Estimates, from a fitted model

# ML-estimated band gap [eV]; ML-estimated thermal conductivity [W/m·K]; ML-estimated polycrystalline shear modulus [GPa]; ML-estimated static dielectric constant
Sm2CoIrO6 = 0.45 3.0 51 17
Ag0.95Tl0.05GaS2 = 2.6 1.0 20 9
TiTl2GeTe4 = 0.58 0.42 11 54
BaLi2SnTe4 = 1.1 1.1 12 12
H1.2F0.8 = 11.8 3.2 4.9 4.1
Ti2.4N8C0.6 = 2.2 5.9 31 18
CdSi0.85Ta0.15As2 = 1.3 2.6 29 14
GeTe3 = 0.64 1.1 13 30